P63/mmc Pm(0001) on P-6m2 GaSe(0001) by ML-r2SCAN+rVV10 with HSE06 band edges (remark: this method failed a lab check; 4f levels left out) => electron barrier 1.13 eV
trigonal tin dioxide (01-11) covered by titanium disilicide (111) [Fddd] by ML-r2SCAN+rVV10 with HSE06 band edges (remark: this method failed a lab check) => electron barrier 0.01 eV
orthorhombic magnesium germanium nitride (010) covered by hexagonal carbon(0001) by ML-r2SCAN+rVV10 with HSE06 band edges (remark: this method failed a lab check) => electron barrier 2.30 eV
orthorhombic NdRhO3(001) covered by cubic ZrRu(110) by ML-r2SCAN+rVV10 with HSE06 band edges (remark: this method failed a lab check; 4f levels left out) => electron barrier 0.87 eV
stannite-type Cu2CdSnTe4(001) covered by H-phase Ti2AlN(10-10) by ML-r2SCAN+rVV10 with HSE06 band edges (remark: this method failed a lab check) => electron barrier 0.23 eV
rhombohedral SnSb2Te4(0001) covered by hexagonal tantalum disulfide (0001) by ML-r2SCAN+rVV10 with HSE06 band edges (remark: this method failed a lab check) => electron barrier 0.42 eV
Cmcm TiSi2(010) on Cmc21 Cs2S3(110) by ML-r2SCAN+rVV10 with HSE06 band edges (remark: this method failed a lab check) => electron barrier 1.59 eV
Fm-3m Cu(110) on R-3m CdCl2(0001) by ML-r2SCAN+rVV10 with HSE06 band edges (remark: this method failed a lab check) => electron barrier 0.23 eV
hexagonal aluminum nitride (11-20) covered by body-centered cubic molybdenum(110), fit 2 by ML-r2SCAN+rVV10 with HSE06 band edges (remark: this method failed a lab check) => electron barrier 2.54 eV
Fm-3m Ag(100) on P21/c NdSe2(100) by ML-r2SCAN+rVV10 with HSE06 band edges (remark: this method failed a lab check; 4f levels left out) => electron barrier -0.24 eV
Cmcm ZrGe2(010) on Pm-3m PbTiO3(100), fit 2 by ML-r2SCAN+rVV10 with HSE06 band edges (remark: this method failed a lab check) => electron barrier 0.17 eV
orthorhombic scandium aluminate (001) covered by CsCl-type TiTc(110) by ML-r2SCAN+rVV10 with HSE06 band edges (remark: this method failed a lab check) => electron barrier 2.37 eV
rhombohedral indium borate (10-14) covered by ζ-Fe2N-type ditungsten carbide (101) by ML-r2SCAN+rVV10 with HSE06 band edges (remark: this method failed a lab check) => electron barrier 1.06 eV
rhombohedral Al6Ge5(10-11) covered by NaCl-type terbium arsenide (100) by ML-r2SCAN+rVV10 with HSE06 band edges (remark: this method failed a lab check; 4f levels left out) => electron barrier 0.55 eV
Pnnm CuSe2(010) on P63/mmc WS2(0001) by ML-r2SCAN+rVV10 with HSE06 band edges (remark: this method failed a lab check) => electron barrier 1.15 eV
orthorhombic perovskite potassium niobate (010) covered by cubic yttrium dodecaboride (110) by ML-r2SCAN+rVV10 with HSE06 band edges (remark: this method failed a lab check) => electron barrier -0.14 eV